# A fitted model's guesses for materials that may not exist (not first-principles results)

With ML-r2SCAN+rVV10 with HSE06 band edges, we obtain for a NbB2(10-11) contact to Nd2O3(0001) (remark: this method failed a lab check; 4f levels left out) a Φ_Bn of 1.9 eV.

Calculations on amorphous SiO2/HfO2 with an oxide layer of 75% Mo and 25% U with ML-r2SCAN (remark: a learned potential made the glass; this method failed a lab check; the HfO2 is largely crystalline) yield a shift in threshold voltage of -0.24 V.

Calculations on MoS7F48 in Im-3m with ML-HSE06 yield an electronic contribution to the dielectric constant of 1.9.

With ML-HSE06, we obtain for rubidium potassium cadmium hydride (RbK2CdH5) in I4/mcm an electronic contribution to the dielectric constant of 2.9.

Calculations on Fe_In in magnesium indium selenide (MgIn2Se4) in Fddd with ML-r2SCAN+rVV10 with HSE06 band edges (remark: further charges may be stable) yield a charge-state transition level (0/−) referenced to the VBM of 1.7 eV.

With an ML model of a learned potential, we obtain for a-Si29.9Mg6.1O60.1N3.8 a density of 2.4 g/cc.

Calculations on monolayer SnSe on WSi2(110) with ML-r2SCAN+rVV10 yield an unrelaxed work of adhesion of 1.5 J/m².

With ML-HSE06 with spin–orbit coupling, we obtain for AlSb/MgSe on GaP0.1875Sb0.8125(001) (remark: this method failed a lab check) a VBO (AlSb − MgSe) of 2.3 eV.

Calculations on the (111) surface of platinum germanide (Pt7Ge) in Fm-3m with ML-r2SCAN yield a surface energy of 1.4 J/m².

With ML-r2SCAN, we obtain for lithium scandium oxide (Li3Sc5O8) in I4 a formation energy per atom of -3.2 eV atom⁻¹.

With ML-r2SCAN, we obtain for lanthanum iridium phosphide (LaIr4P3) in P4/mmm an intraband plasma frequency of 4.0 eV.

With ML-HSE06, we obtain for amorphous germanium-arsenic-antimony-selenium (4 at.% Ge, 12 at.% As, 26 at.% Sb and 58 at.% Se) (remark: a learned potential made the glass) an estimated bandgap without tail states of 1.9 eV.